Surrogate-model predictions

formula & space group & case & functional & result \\
\hline
baddeleyite-type HfO2 & - & Cu atom at an interstitial site next to interstitial Cu & ML-predicted HSE06 & binding energy evaluated at the host's own trapped hole's level -1.6 eV \\
wurtzite GaN & P63mc & Sc on Ga's site next to interstitial Cl & ML-estimated HSE06 & stabilization energy of the pair in Sc_Ga(0) + Cl_i(0) → Sc_Ga–Cl_i(0) 0.56 eV \\